| crystal | theory | remark | Young's modulus [GPa] |
|---|---|---|---|
| amorphous Si78Al22 oxynitride with 40% N | ML-r²SCAN+rVV10 | a learned potential made the glass | 151 |
| (Al2O3)0.299(SiO2)0.442(ZrO2)0.26 glass | ML-r²SCAN+rVV10 | a learned potential made the glass | 107 |
| (HfO2)0.692(SiO2)0.227(Al2O3)0.059(Sc2O3)0.022 glass | ML-r²SCAN+rVV10 | a learned potential made the glass | 128 |
| (HfO2)0.675(Nb2O5)0.219(La2O3)0.106 glass | ML-r²SCAN+rVV10 | a learned potential made the glass | 109 |
| (HfO2)0.889(Lu2O3)0.05(Ta2O5)0.033(Al2O3)0.028 glass | ML-r²SCAN+rVV10 | a learned potential made the glass | 146 |
| As10S90 glass (at.%) | ML-r²SCAN+rVV10 | a learned potential made the glass | 10.6 |
| amorphous Zn35Te35Na30 oxide | ML-r²SCAN+rVV10 | a learned potential made the glass | 46.3 |
| amorphous In68Ga20Sn12 oxide | ML-r²SCAN+rVV10 | a learned potential made the glass | 113 |
| Ni58Ti42 glass | ML-r2SCAN | a learned potential made the glass; the modulus is about 15% above a fully relaxed glass's | 117 |
| amorphous Sb24Se54Te22 | ML-r²SCAN+rVV10 | a learned potential made the glass | 19.2 |
| (Al2O3)0.375(SiO2)0.529(P2O5)0.096 glass | ML-r²SCAN+rVV10 | a learned potential made the glass | 86 |
| Ti59Ga8As33 glass | ML-r²SCAN+rVV10 | a learned potential made the glass | 122 |
| amorphous Sn40Ga35Ca25 oxide | ML-r²SCAN+rVV10 | a learned potential made the glass | 107 |
| amorphous Co72Hf28 oxide | ML-r²SCAN+rVV10 | a learned potential made the glass | 119 |
| amorphous Si79Al12Ge9 oxide | ML-r²SCAN+rVV10 | a learned potential made the glass | 67 |
| (Al2O3)0.316(ZrO2)0.487(WO3)0.197 glass | ML-r²SCAN+rVV10 | a learned potential made the glass | 118 |